Surrogate-model predictions for known or invented materials (not simulated directly)

Calculations on RuMn2Sr3O9 [P21/c, No. 14] with ML-r²SCAN+U yield a predicted energy band gap of 0.07 eV.
Calculations on YVNi2Sn2 [Pmn21] with ML-r²SCAN yield a predicted energy band gap of 0.38 eV.
With ML-r²SCAN+U+rVV10, we obtain for Fe5Te6O18Br2 [P1, No. 1] a predicted energy band gap of 1.68 eV.
With ML-r²SCAN, we obtain for ZrBiSr2O6 [P21/c, No. 14] a predicted energy band gap of 0.00 eV.